Neural-network predictions for real and hypothetical materials (not first-principles results)

## Al2Ga4As3P3 in P-1
ML-DFT (r2SCAN) results
compression modulus: 81 GPa

## Mn₇Nb₂Ge₂Pd₂Pt₉ in Cm
ML-DFT (r2SCAN) results
compression modulus: 174 GPa

## ZrTa₄Co₁₀Rh₄N in Fm3̄
ML-DFT (r2SCAN) results
compression modulus: 233 GPa

## Y2Zr3Se2S3 in I4/mmm
ML-DFT (r2SCAN) results
compression modulus: 102 GPa

## Cu₂Ag₆Al in Fmmm
ML-DFT (r2SCAN) results
compression modulus: 116 GPa

## Ta₂OsIrAlSb in R3m
ML-r2SCAN+rVV10 results
compression modulus: 209 GPa

## Ba2Pt3Al6 in Fm-3m
ML-DFT (r2SCAN) results
compression modulus: 87 GPa

## Cd₁₄SiS₁₆ in Cmmm
ML-r2SCAN+rVV10 results
compression modulus: 77 GPa